# Machine-learning estimates for materials that may not exist (not simulated directly)

crystal, functional, interface energy [J/m²]
TiH2–InGaAs2(001) interface, ML-r²SCAN, 0.8
Hf2Ga3–Ge(001) interface, ML-r²SCAN, 0.8